Surrogate-model predictions

crystal & functional & remark & result \\
\hline
PdCu3(110) [Pm-3m] on TiO2(110) [P4_2/mnm] & ML-r2SCAN+rVV10 & this method failed a lab check: work of separation & work of interfacial separation 1.11 J m⁻² \\
P-3m1 Sc2C(0001) on P63mc ZnO(0001)A & ML-r2SCAN+rVV10 & this method failed a lab check: work of separation & work of interfacial separation 5.5 J m⁻² \\
Pt2Ge3(001) [Pnma] on Co2FeAl(111) [Fm-3m] & ML-r2SCAN+rVV10 & - & work of interfacial separation 3.64 J m⁻² \\
Ta2N(11-2-1) [P-31m] on Hf(10-11) [P6_3/mmc] & ML-r2SCAN+rVV10 & - & work of interfacial separation 5.19 J m⁻² \\
Ta2N(0001) [P-31m] on PbTe(111) [Fm-3m] & ML-r2SCAN+rVV10 & this method failed a lab check: work of separation & work of interfacial separation 2.44 J m⁻² \\
SiO2(0001) (quartz structure)/Cd(0001) interface & ML-r2SCAN+rVV10 & this method failed a lab check: a work of adhesion's change between two substrates & work of separation (WoS) 0.23 J m⁻² \\
Ba3SnO(100) [Pm-3m] on CoS2(100) [Pa-3] & ML-r2SCAN+rVV10 & - & work of interfacial separation 2.05 J m⁻² \\
HoHg(100) [Pm-3m] on Sb2AsS2(20-1) [C2/m] & ML-r2SCAN+rVV10 & this method failed a lab check: work of separation & work of interfacial separation 2.65 J m⁻² \\
Cr(100) [Im-3m] on VP(10-10) [P6_3/mmc] & ML-r2SCAN+rVV10 & - & work of interfacial separation 3.51 J m⁻² \\
Er(0001) [P6_3/mmc] on NdCd(111) [Pm-3m] & ML-r2SCAN+rVV10 & - & work of interfacial separation 2.18 J m⁻² \\
HfB12(110) [Fm-3m] on TaN(10-10) [P-62m] & ML-r2SCAN+rVV10 & - & work of interfacial separation 4.32 J m⁻² \\
Ta-terminated TaN(0001) (tungsten carbide structure)/Zr(0001) interface & ML-r2SCAN+rVV10 & this method has passed no lab check, and failed one on pairs that react & work of separation (WoS) 4.63 J m⁻² \\
WSi2(101) (molybdenum disilicide type)/Bi(0001) interface & ML-r2SCAN+rVV10 & this method has passed no lab check, and failed one on pairs that react & work of separation (WoS) 1 J m⁻² \\
PrPt2(100) [Fd-3m] on BaZnF4(010) [Cmc2_1] & ML-r2SCAN+rVV10 & this method failed a lab check: work of separation & work of interfacial separation 0.88 J m⁻² \\
MgPd(111) [Pm-3m] on Ti3Al(0001) [P6_3/mmc] & ML-r2SCAN+rVV10 & - & work of interfacial separation 3.41 J m⁻² \\
NaCl(110) (rock salt type)/Pt(001) interface & ML-r2SCAN+rVV10 & this method failed a lab check: a work of adhesion's change between two substrates & work of separation (WoS) 0.73 J m⁻² \\